Learned estimates of DFT results for possibly hypothetical materials.

- Ba3Lu2ZrO9 [C2]: ML-r²SCAN+U bulk elastic modulus 129 GPa
- orthorhombic In3Co10Cu2Sn9 [Immm]: ML-r2SCAN bulk elastic modulus 110 GPa